Nd2BN (C2/m), neutral vacancy on the boron sublattice, μ_B at the B-rich limit by ML-r2SCAN+rVV10 -> formation energy 1.95 eV